F7 Mg1 Sb1 in #74 by ML-r2SCAN meta-GGA => vibrational free energy at 298 K 20 meV/atom
Bi1 Se1 Y1 in #62 by ML-r2SCAN meta-GGA => vibrational free energy at 298 K -52 meV/atom
ordered Sn0.25Ge0.25Si0.5 in #122 by ML-r2SCAN meta-GGA => vibrational free energy at 298 K 2 meV/atom
Mg4 O8 Zn1 in #166 by ML-r²SCAN+U => vibrational free energy at 298 K 54 meV/atom
Mg1 S6 Te1 Zr1 in #163 by ML-r2SCAN meta-GGA => vibrational free energy at 298 K -7 meV/atom
Cl1 Ga1 Si1 Sr1 in #33 by ML-r2SCAN meta-GGA => vibrational free energy at 298 K -23 meV/atom
F12 Hf3 O1 Rb2 in #166 by ML-r2SCAN meta-GGA => vibrational free energy at 298 K 13 meV/atom
Cd3 Se8 Te1 in #166 by ML-r²SCAN+rVV10 => vibrational free energy at 298 K -53 meV/atom
Po1 Te3 Tl2 in #166 by ML-r2SCAN meta-GGA => vibrational free energy at 298 K -97 meV/atom
In1 Si23 in #223 by ML-r2SCAN meta-GGA => vibrational free energy at 298 K 27 meV/atom
Al1 O5 Pa1 Sr1 in #15 by ML-r2SCAN meta-GGA => vibrational free energy at 298 K 33 meV/atom
SrGa5 in P6/mmm by ML-r2SCAN meta-GGA => vibrational free energy at 298 K -53 meV/atom
Ba3 F4 Ni1 O1 Se1 in #156 by ML-r2SCAN meta-GGA => vibrational free energy at 298 K -18 meV/atom
Bi4Te3Se3 in R3m by ML-r²SCAN+rVV10 => vibrational free energy at 298 K -70 meV/atom
C12H22F2O2S2 in #2 by ML-r²SCAN+rVV10 => vibrational free energy at 298 K 191 meV/atom
Ba1 F5 Rh1 in #57 by ML-r2SCAN meta-GGA => vibrational free energy at 298 K 9 meV/atom